AlInAg2Sn2Se8 (Aea2) was studied in ML-DFT (r2SCAN), where its electronic dielectric permittivity εel (r2SCAN meta-GGA) equals 7.09.

Si-Ta-O-N glass (cation ratio Si:Ta = 61:39, N/(N+O) = 0.5) was studied in ML-r2SCAN+rVV10 (remark: a learned potential made the glass), where its E_form equals -1.97 eV/atom.

Ni in an interstitial position (Ni_i) in Ag2MgGeSeS3 (Cm, #8) was studied in an ML model of the study of a defect (r2SCAN+rVV10, against HSE06's band edges) (remark: further charges may be stable), where its ΔHf of the defect at EF = E_VBM + Eg/2 in its most favorable growth limit equals 1.67 eV.

Within ML-hybrid DFT (HSE06), H in an interstitial position (H_i) in Pa3Rh3Sb4 (I-43d, #220) (remark: further charges may be stable) is found to have an ε(+1/0) − Ev of 0.57 eV.

Within ML-DFT (r2SCAN), a film of Be3Pt on HfO2 (remark: a learned potential made the glass) is found to have a work of adhesion Wad for rigid separation of 3.46 J/m^2.

Sr3Ir2O9 (R-3c, #167) was studied in ML-r2SCAN+U (remark: without LO-TO splitting), where its highest optical phonon frequency at Γ equals 771 cm⁻¹.

niobium tetrafluoride (C2/m, #12) was studied in ML-r2SCAN and r2SCAN+rVV10, where its ε∞ equals 2.80.

Ge–Sb–Te glass (13 at.% Ge, 14 at.% Sb and 73 at.% Te) was studied in an ML model of a learned potential, where its mass density equals 5.72 g/cm³.

a film of crystalline AlTaC2 on Al2O3 was studied in ML-DFT (r2SCAN) (remark: a learned potential made the glass; this method failed a lab check), where its effective workfunction Φ_eff equals 4.30 eV.

RbAgZrS3 (P21/m, #11) was studied in ML-r2SCAN+rVV10, where its predicted bandgap equals 1.04 eV.

The (40-1) surface of Na3ScPu2S6 (C2/m) was studied in ML-r2SCAN+rVV10, where its IP equals 3.98 eV.

LaBiO3 (Pnma) was studied in ML-DFT (r2SCAN), where its ε∞ equals 5.10.

Within ML-r2SCAN+rVV10, ZnCr2O4(111) with a MoGe2(001) overlayer (remark: this method failed a lab check) is found to have a work of separation W_sep of 2.01 J/m^2.

a Nb2O5(100)/hexagonal BN(0001) junction was studied in ML-r2SCAN+rVV10 with HSE06 band edges, where its valence band offset Ev(film) − Ev(substrate) equals -2.08 eV.

single-layer BiOBr in contact with Sn(101) was studied in ML-r2SCAN+rVV10 with HSE06 band edges (remark: this method failed a lab check), where its n-type SBH equals -0.35 eV.

YFe3Al4O12 (Im-3, #204) was studied in ML-DFT (r2SCAN), where its modulus of rigidity equals 136 GPa.

Within ML-DFT (r2SCAN), TiFePtCu (F-43m) is found to have an ωp of 3.21 eV.

Within ML-DFT (r2SCAN), a film of AuLa on HfO2 (remark: a learned potential made the glass) is found to have a work of adhesion Wad for rigid separation of 2.73 J/m^2.

Within ML-DFT (r2SCAN), a (010) slab of Ba3Zn2O5 (P-1, #2) is found to have an IP of 3.13 eV.

Within ML-r2SCAN+rVV10, Sc2GeSe5 (C2/m, #12) is found to have a bulk modulus B0 of 32.4 GPa.

A (110) slab of Fe4RhSi (P4/mmm, #123) was studied in ML-DFT (r2SCAN), where its work function equals 4.74 eV.

Within ML-HSE06 with spin-orbit coupling where it matters, over all directions, PbP2O6 (C2/c, #15) is found to have an effective mass of electrons of 0.96 m_0.

Zr0.54La0.38Y0.08Ox glass was studied in ML-r2SCAN+rVV10 (remark: a learned potential made the glass), where its mass density equals 5.76 g/cm³.

Within ML-r2SCAN and r2SCAN+rVV10, calcium titanium oxide (Imma, #74) is found to have an ε∞ of 5.56.

Within ML-DFT (r2SCAN), Nb3Os on diamond(001) is found to have an interfacial energy γ of 3.73 J/m^2.

Within ML-DFT (r2SCAN), a (001) slab of Li3Ag2AuIn4Ba2O12 (Cmcm, #63) is found to have an IP of 3.69 eV.

Within ML-DFT (r2SCAN), WNi4Co (F-43m, #216) is found to have an ωp of 2.82 eV.

The (31-2) surface of Li2LuSiN3 (C2/m) was studied in ML-DFT (r2SCAN), where its IP equals 3.70 eV.

TaNi2 on InGaP2(110) was studied in ML-DFT (r2SCAN), where its interfacial energy γ equals 0.67 J/m^2.

Within ML-DFT (r2SCAN), a neutral Y vacancy in YV2Al20 (Fd-3m) (Y-rich) is found to have a ΔEf of 2.40 eV.

Within ML-r2SCAN with HSE06's shift, Si-Al-O-N glass (cation ratio Si:Al = 74:26, N/(N+O) = 0.87) (remark: a learned potential made the glass; this method failed a lab check) is found to have a predicted optical gap E_opt from Tauc extrapolation of 4.65 eV.

Within ML-r2SCAN with hybrid band edges, the Si0.9Ho0.1O1.95/single-layer MoSe2 interface (remark: a learned potential made the glass; this method failed a lab check; 4f levels left out) is found to have a conduction band offset Ec(insulator) − Ec(semiconductor) of 2.44 eV.